Machine-learned estimates follow: all values approximate what the named method would give, and none is a calculation or measurement. Some random noise has been added.

Method: estimated r²SCAN; property: interface segregation energy (referenced to the dopant inside the semiconductor, negative if the best interface site attracts it); structure: boron at an interstitial site located at the silicon(001)/tungsten digermanide boundary (remark: an idealized interface); value: -3.9 eV.
For arsenic substituting for Si sitting between the ScNiSi (relaxed from COD 1523283) film and the silicon(111) surface (remark: an idealized interface), the estimated r²SCAN segregation energy (final minus initial energy as the dopant leaves the semiconductor interior for the best interface site) is about -1.3 eV.
For reference, the estimated HSE06 attachment energy (one extra neutral interstitial joining a neutral cluster, positive if bound) for a cluster of three B substituted next to a vacancy in α-Ge with an extra platinum atom between lattice sites attached is about 4.3 eV.
We report the estimated r²SCAN work of adhesion (energy per area to part the interface into relaxed surfaces, leaving the impurity where the energy is lower) for antimony(0001) on Re-terminated rhenium diboride (0001) with fluorine at 1.14 monolayer coverage trapped beneath the film (remark: not checked against measurements) as 0.94 J m⁻².
Estimated work of separation after relaxation for aluminum fluoride (01-12) covered first with 6.9e14 atoms/cm² of nitrogen and then with copper(111) (remark: not checked against measurements) (estimated r²SCAN): 0.4 J m⁻².
Checked the estimated HSE06 binding energy for a single fluorine atom replacing Se next to the F_Se substitutional defect in single-layer molybdenum diselenide (remark: all defects neutral) and got 1.0 eV.
The estimated r²SCAN+rVV10 prediction for the relaxed interfacial work of separation of silver(111) bonded to lanthanum oxybromide (001) with oxygen impurities at 1.3e15 cm⁻² in between (remark: this method failed a lab check: a work of adhesion's change between two substrates) is about 0.3 J m⁻².
In this work, the stepwise interstitial binding energy for the chlorine interstitial added to the dopant-decorated vacancy C4V in germanium (remark: all defects neutral) at the estimated HSE06 level is about 3.67 eV.
Note that the estimated r²SCAN segregation energy (negative when the best interface site is more stable than a site inside the semiconductor) for interstitial nickel where Pd2As meets silicon(001) (remark: an idealized interface) is about -1.1 eV.
